# Properties predicted by machine learning for materials that may not exist

When the β-Al0.5In0.25Ga1.25O3/β-Ga0.75Al1.25O3 heterojunction on a (001) β-Al1.5In0.25Ga0.25O3 substrate is calculated with an ML model of a dielectric-dependent hybrid with spin–orbit coupling (remark: this method failed a lab check), the CBO (second layer − the first layer) is 1.00 eV.